Estimated by a model fitted to DFT

| crystal | functional | remark | result |
|---|---|---|---|
| nickel monoboride (110) on a Cu2ZnGeTe4(100) substrate | ML-r2SCAN+rVV10 | this method failed a lab check: work of separation | separation work 1.37 J/m^2 |
| nickel(100) on a cadmium fluoride (110) substrate | ML-r2SCAN+rVV10 | this method failed a lab check: work of separation | separation work 1.33 J/m^2 |
| gallium(010) coating on Li-ended lithium aluminate (101) | ML-r2SCAN+rVV10 | this method failed a lab check: a work of adhesion's change between two substrates | ideal work of separation (W_sep) 0.64 J/m^2 |
| ThIr5(10-10) on a Ta3B2(111) substrate | ML-r2SCAN+rVV10 | - | separation work 6.12 J/m^2 |
| rock-salt niobium nitride (100) on a cubic zinc sulfide (100) substrate | ML-r2SCAN+rVV10 | this method failed a lab check: work of separation | separation work 0.9 J/m^2 |
| Cd(0001) on CaCO3(10−14) (calcite structure) | ML-r2SCAN+rVV10 | this method failed a lab check: a work of adhesion's change between two substrates | ideal work of separation (W_sep) 0.39 J/m^2 |
| CaZn2As2(10-11) on a lanthanum oxyfluoride (001) substrate | ML-r2SCAN+rVV10 | - | separation work 1.04 J/m^2 |
| gold(100) on an YNiSb(100) substrate | ML-r2SCAN+rVV10 | this method failed a lab check: work of separation | separation work 2.39 J/m^2 |
| silver gallium selenide (101) on a copper gallium oxide (01-12) substrate | ML-r2SCAN+rVV10 | - | separation work 0.86 J/m^2 |
| strontium(111) coating on rhenium trioxide (110) | ML-r2SCAN+rVV10 | this method has passed no lab check, and failed one on pairs that react | ideal work of separation (W_sep) 2.59 J/m^2 |
| cubic zinc sulfide (100) on a potassium trisulfide (010) substrate | ML-r2SCAN+rVV10 | - | separation work 0.79 J/m^2 |
| copper monotelluride (001) on a barium zincate (10-10) substrate | ML-r2SCAN+rVV10 | this method failed a lab check: work of separation | separation work 0.35 J/m^2 |
| Pt3Ge(211) on a sodium azide (01-12) substrate | ML-r2SCAN+rVV10 | this method failed a lab check: work of separation | separation work 0.62 J/m^2 |
| Ti5Te4(100) on a cobalt disilicide (111) substrate | ML-r2SCAN+rVV10 | - | separation work 0.87 J/m^2 |
| niobium(110) on a potassium sulfate (001) substrate | ML-r2SCAN+rVV10 | this method failed a lab check: work of separation | separation work 0.48 J/m^2 |
| tungsten monoboride (001) on a MgCu2(100) substrate | ML-r2SCAN+rVV10 | - | separation work 3.25 J/m^2 |
| tantalum diboride (0001) on a niobium ditelluride (20-1) substrate | ML-r2SCAN+rVV10 | - | separation work 1.96 J/m^2 |
| monoclinic molybdenum dioxide (010) on a lithium bromide (110) substrate | ML-r2SCAN+rVV10 | this method failed a lab check: work of separation | separation work 0.58 J/m^2 |
| CaAgP(10-10) on a gold(I) iodide (001) substrate | ML-r2SCAN+rVV10 | - | separation work 0.55 J/m^2 |
| vanadium nitride (100) on an InPS4(100) substrate | ML-r2SCAN+rVV10 | this method failed a lab check: work of separation | separation work 0.54 J/m^2 |
| P4/mmm MnIr(112) on Pnma Sr2Ge(100) | ML-r2SCAN+rVV10 | this method failed a lab check: work of separation | separation work 2.09 J/m^2 |
| Pt2B(10-10) on a platinum digermanide (010) substrate | ML-r2SCAN+rVV10 | - | separation work 2.33 J/m^2 |
| osmium(0001) on a LaPb3(100) substrate | ML-r2SCAN+rVV10 | - | separation work 2.85 J/m^2 |
| P42/nmc Nb4O5(201) on Fm-3m K2PdCl6(111) | ML-r2SCAN+rVV10 | this method failed a lab check: work of separation | separation work 1.65 J/m^2 |